Values estimated by a neural network for possibly hypothetical materials.

According to ML-DFT (r2SCAN), tetragonal CsRbO₆ (No. 139) has an estimated band gap of 0.37 eV.
At the ML-r2SCAN, quasi-harmonic to first order level, trigonal HfZrON₂ (No. 154) shows a mean linear thermal expansion at 300 K by r2SCAN of 4.7 10⁻⁶/K.
According to ML-DFT (r2SCAN), triclinic ScCu₄B₃O₈(010) surface (No. 2) has an ionization energy of 4.84 eV.
At the ML-DFT (r2SCAN) level, a film of Zr₂Pd on Ga₂AsP(001) shows an interface energy of -0.53 J/m².
According to ML-hybrid DFT (HSE06), V on Hf's site in Hf3GeO8 (I-42m) (remark: further charges may be stable) has a transition level above valence band (0/-1) of 2.73 eV.
According to ML-DFT (r2SCAN), amorphous Y₁₈.₂Al₁₆.₁Sr₇O₅₈.₆ (remark: a learned potential made the glass) has a formation energy of -3.40 eV/atom.
According to ML-hybrid DFT (HSE06), orthorhombic ZnGaSe₂ (No. 31) has a formation energy of -0.72 eV/atom.
At the ML-r2SCAN with HSE06 band edges level, substitutional chlorine on the oxygen site in rhombohedral lead orthophosphate (No. 166) (at the allowed chemical potentials that minimize its formation energy) (remark: further charges may be stable) shows a formation energy with Fermi level in mid gap of 1.83 eV.
At the ML model of the study of a defect (r2SCAN+rVV10, against HSE06's band edges) level, interstitial F in Sn3GeSe4 (R3m) (remark: further charges may be stable) shows a defect's formation energy in mid-gap, under the growth that favours it of 0.54 eV.
At the ML-DFT (r2SCAN) level, amorphous Zr55Mo45 oxynitride with 13% N (remark: a learned potential made the glass) shows a static dielectric constant of 20.8.
At the ML-DFT (r2SCAN) level, monoclinic MgAlF₅ (No. 15) shows an electronic permittivity by r2SCAN of 1.92.
At the ML-DFT (r2SCAN) level, triclinic Ba₂CaGa₆Se₈S₄ (No. 2) shows a hole mass of 1.43 m_e.
According to ML-DFT (r2SCAN), NiSb deposited on a-SiO₂ (remark: a learned potential made the glass) has a unrelaxed work of separation of 0.04 J/m².
At the ML-r2SCAN+rVV10 with HSE06 band edges level, an orthorhombic perovskite SrRuO₃(101)/tetragonal Ba₄Sb₂O(001) stack (remark: this method failed a lab check) shows an electron barrier of 1.02 eV.
At the ML-DFT (r2SCAN) level, monoclinic ZnScVO₄ (No. 12) shows a formation energy of -2.80 eV/atom.
At the ML-r2SCAN+rVV10 level, amorphous Y₁₄.₄Ge₁₀.₉Zn₉.₇Si₃.₉O₆₁ (remark: a learned potential made the glass) shows a formation energy of -2.67 eV/atom.
According to ML-r2SCAN+rVV10, orthorhombic rubidium calcium tribromide(110) surface (No. 62) has a surface energy of 0.34 J/m2.
At the ML-DFT (r2SCAN) level, monoclinic Hf₃TiAg₈S₁₂ (No. 5) shows a mean lattice thermal conductivity with one isotope of each element at 300 K by the Boltzmann equation in r2SCAN of 0.40 W/(m K).
According to ML-DFT (r2SCAN), largely disordered Mg deposited on a-Al₂O₃ (remark: a learned potential made the glass; this method failed a lab check) has an effective work function of 3.30 eV.
According to ML-r2SCAN+rVV10 with HSE06 band edges, P-6m2 NbN(10-10) on P4/nmm BiOCl(001) (remark: this method failed a lab check) has an electron barrier of 0.91 eV.
At the ML-RPBE level, orthorhombic HoMnSi(111) surface (No. 62) shows an adsorption energy of C by RPBE of 1.74 eV.
At the ML-DFT (r2SCAN) level, cobalt-niobium-tantalum glass (94 at.% Co, 4 at.% Nb and 2 at.% Ta) (remark: a learned potential made the glass) shows a formation energy of 0.10 eV/atom.
At the ML-r2SCAN+rVV10 with HSE06 band edges level, Pt on In's site in Ba2ScInS5 (Cmc21) (in the growth that favours it most) (remark: further charges may be stable) shows a formation energy with Fermi level in mid gap of 1.11 eV.
At the ML-hybrid DFT (HSE06) level, orthorhombic Sm₂Pa₆Cd₃Fe₃O₂₇ (No. 35) shows an electronic permittivity of 5.26.
At the ML-DD-RSH-CAM level, substitutional aluminum on the hafnium site in rhombohedral hafnium disulphide (No. 166) (remark: further charges may be stable) shows a transition level above valence band (0/-1) of 0.27 eV.
According to ML-r2SCAN+rVV10, the Cr(110)–ReB₂(101̄0) (rhenium diboride structure) interface (remark: this method failed a lab check) has a work of separation of 5.07 J/m².
According to ML-rev-vdW-DF2, trigonal La₃GeS₂ (No. 164) has an estimated band gap of 0.00 eV.
At the ML model of a dielectric-dependent hybrid + SOC level, Ba0.5Sr0.5Zr0.25Hf0.75O3/LaAl0.5Sc0.5O3 on PrScO3(001) (remark: this method failed a lab check) shows an electron barrier from the first layer into the second of 0.84 eV.
According to ML-DFT (r2SCAN), tetragonal CaAg₄Cu₂ (No. 139) has a formation energy of -0.06 eV/atom.
According to ML-r2SCAN+rVV10, triclinic C₇H₉BrCuN (No. 2) has a hole mass of 10.6 m_e.
At the ML-hybrid DFT (HSE06) level, Li on Hg's site in HgCd2Se2S (Cmc21) (remark: further charges may be stable) shows a transition level above valence band (0/-1) of 0.03 eV.